Surrogate-model predictions

ML-predicted HSE06 gives the 1NN complex of one Mn atom in place of a host Al atom with Mn occupying one Al site in 2H-AlN (remark: shallow levels aren't counted) a 0/-1 thermodynamic level below the CBM of 3.23 eV.

ML-estimated HSE06 predicts that Mg substituting for Ti beside a B_Ti substitution in tetragonal SrTiO3 (remark: shallow levels aren't counted) has a transition level below conduction band (0/-1) of 2.65 eV.

ML-HSE06 gives Mn on Hf's site next to interstitial Cr in ferroelectric orthorhombic HfO2 (remark: shallow levels aren't counted) a ε(-3/-4) measured down from the conduction band edge of 0.39 eV.

estimated HSE06 predicts that Ba occupying one Hf site in the first coordination shell of the W-on-Hf substitution in HfZrO4 (space group Pc) (an ordered alloy) (remark: shallow levels aren't counted) has a E_C − ε(+3/+2) of 5.17 eV.

surrogate HSE06 gives a single N interstitial next to Ni occupying one Zn site in zinc-blende ZnS (remark: shallow levels aren't counted) a 0/-1 level below the conduction band minimum of 1.98 eV.

ML-HSE06 gives the Lu_Zr-P_O complex in monoclinic ZrO2 (remark: shallow levels aren't counted) a +4/+2 transition level relative to the CBM (downward) of 2.81 eV.

ML-HSE06 predicts that the La_Ga-V_Ga pair in zinc-blende GaAs (space group F-43m) (remark: shallow levels aren't counted) has a transition level below conduction band (-1/-2) of 0.74 eV.

ML-HSE06 gives the Al_Mg-La_Mg complex in rock-salt MgO (remark: shallow levels aren't counted) a +2/+1 thermodynamic level below the CBM of 0.27 eV.

surrogate HSE06 gives a complex of Ga at a Si site and Y in place of one Si atom in quartz (SiO2) (space group P3221) (remark: shallow levels aren't counted) an energy of the -1/-2 transition below the conduction band bottom of 4.08 eV.

ML-estimated HSE06 predicts that the Hf_Zn-Re_Zn complex in wurtzite ZnO (remark: shallow levels aren't counted) has a +3/+2 thermodynamic level below the CBM of 0.43 eV.

ML-predicted HSE06 predicts that interstitial O next to interstitial Si in SiGe, ordered as zinc blende (the real alloy is random) (remark: shallow levels aren't counted) has a +2/0 thermodynamic level below the CBM of 0.56 eV.

ML-predicted HSE06 gives the La_Al-Li_i complex in α-Al2O3 (remark: shallow levels aren't counted) a depth of the +3/+2 level below the CBM of 8.03 eV.

ML-predicted HSE06 predicts that the Se_O-K_i complex in anatase TiO2 (space group I41/amd) (remark: shallow levels aren't counted) has a +3/+1 level below the conduction band minimum of 1.84 eV.

ML-HSE06 predicts that a complex of substitutional Ba on the Si sublattice and Br on the N site in beta-Si3N4 (space group P63/m) (remark: shallow levels aren't counted) has a distance of the +1/0 level below the conduction band of 4.35 eV.

surrogate HSE06 gives the 1NN complex of B occupying one W site with an extra O atom between lattice sites in 2H-WS2 (space group P63/mmc) (remark: shallow levels aren't counted) an energy of the -1/-2 transition below the conduction band bottom of 0.69 eV.

ML-estimated HSE06 predicts that S on N's site next to interstitial Cl in cubic BN (remark: shallow levels aren't counted) has a ε(+2/+1) measured down from the conduction band edge of 3.08 eV.